Input parameters for the zinc hydride ZnH2 [#136]: ML-estimated highest optical mode frequency = 1800 cm⁻¹
In the case of the strontium dysprosium oxide Sr3Dy4O9, the room-temperature ML-estimated highest optical phonon frequency is 643 cm⁻¹.